Surrogate-model predictions

| crystal | theory | work of separation [J/m²] |
|---|---|---|
| P63mc Ru7B3(10-10) on Pm-3n Mo3Si(100) | estimated r²SCAN+rVV10 | 5.49 |